ML-DFT-r2SCAN gives orthorhombic TiY2O5 (Pnma, no. 62) (at a temperature of 300 K) a 4ph percentage of the scattering rate of heat-carrying modes of 3.11.
ML-DFT-r2SCAN predicts that tetragonal Ti2CaBaN4 (P4mm, no. 99) (at a temperature of 300 K) has a 4ph percentage of the scattering rate of heat-carrying modes of 9.4.
ML-r2SCAN+U gives orthorhombic Mo3Sr4O10 (Cmce, no. 64) (at a temperature of 300 K) a 4ph percentage of the scattering rate of heat-carrying modes of 14.2.
ML-r2SCAN+rVV10 gives tetragonal ZnCuPS4 (I-4, no. 82) (at a temperature of 300 K) a 4ph percentage of the scattering rate of heat-carrying modes of 13.3.
ML-DFT-r2SCAN predicts that monoclinic BeLuRbF6 (P21/m, no. 11) (at a temperature of 300 K) has a 4ph percentage of the scattering rate of heat-carrying modes of 12.4.
ML-r2SCAN+rVV10 gives Cs2Sc3InAg2Te8 (I-4) (at 300 K) a 4ph percentage of the scattering rate of heat-carrying modes of 19.6.
ML-r2SCAN+rVV10 gives tetragonal thallium hafnium bromide (I4/m, no. 87) (at a temperature of 300 K) a 4ph percentage of the scattering rate of heat-carrying modes of 27.9.
ML-DFT-r2SCAN gives triclinic MoLi3O4 (P-1, no. 2) (at a temperature of 300 K) a 4ph percentage of the scattering rate of heat-carrying modes of 12.0.